Estimates, from a fitted model

ML-estimated enthalpy of formation [eV/atom]
SiV2 (I4/mcm, no. 140): -0.55
KNbGe3O9: -2.2
ZnF4: -1.5
Be3MnO7Se: -2.2
AlFe3Rh2: -0.37
La2CN3F: -1.8
Cd2Ce2Ge12Sr: -0.34
Ca5F16Ga2: -3.8
B1.1Pt0.9: -0.12
CoCu: 0.07
WO0.04S1.96: -0.9
PdPt3: -0.01
CeNi4: -0.34
Ni3Sn0.95Ge0.05: -0.24
Ag3I5Sr: -0.9
BrHoO: -3.3